1. Sb(0001)–anti-rutile-type Ti2N(101) interface: ML-r²SCAN+rVV10 (remark: this method failed a lab check) work of interfacial separation per unit area 1.9 J/m²
2. Sr(111)–anti-CdI2-type Nb2C(01−12) interface: ML-r²SCAN+rVV10 (remark: this method failed a lab check) work of interfacial separation per unit area 1.8 J/m²
3. Na(110)–Mo-terminated tungsten carbide-type MoC(0001) interface: ML-r²SCAN+rVV10 (remark: this method failed a lab check) work of interfacial separation per unit area 1.3 J/m²
4. Sr(111)–wolframite-type MgWO4(010) interface: ML-r²SCAN+rVV10 (remark: this method failed a lab check) work of interfacial separation per unit area 1.2 J/m²